Read every value below as a machine-learned estimate of what the stated method would give, not as a calculation or measurement. Some random noise has been added.

Property: binding energy (positive if they attract) (between neutral defects); system: a defect pair of a Na atom occupying a Ge lattice site and the H interstitial in zinc-blende SiGe (ordered alloy structure); surrogate HSE06 value: 2.8 eV.
The entry for a complex of a Cr-for-Ge substitution and a Sn-for-Ge substitution (Cr(Ge)–Sn(Ge)) in zincblende SiGe (F-43m, no. 216, an ordered alloy) records the surrogate HSE06 E_bind (neutral defects, positive = bound) as 0.40 eV.
The surrogate HSE06 interstitial detachment energy (cost of moving the added interstitial far from the cluster, all species neutral) for an extra Ag atom between lattice sites held at a complex of one vacancy and two S on adjoining lattice sites in diamond cubic Si (No. 227) is about 3.4 eV.
The table lists the surrogate HSE06 binding energy of the complex for neutral defects (energy released on pairing) for Ag on Ge's site next to interstitial Al in diamond-cubic Ge (Fd-3m) as about 2.4 eV.
Question: For a Cu substitutional neighboring a F substitutional in Ge (germanium), what is the binding energy of the complex (> 0 is attractive) for neutral pair from neutral constituents in surrogate HSE06? Answer: 1.5 eV.
If surrogate HSE06 is used for Ca on Ge's site next to Cd on Ge's site in diamond-cubic Ge (Fd-3m), the resulting binding energy (isolated defects minus complex) for neutral pair from neutral constituents is 1.4 eV.
Surrogate HSE06 predicts the binding energy (positive if they attract) (between neutral defects) for Br on Ge's site next to Ti on Ge's site in diamond-cubic Ge (Fd-3m) to be 1.9 eV.
Going by surrogate HSE06, the E_bind (neutral defects, energy cost of separating the pair) for a defect pair of a substitutional C dopant and a substitutional N dopant in silicon should be 1.0 eV.
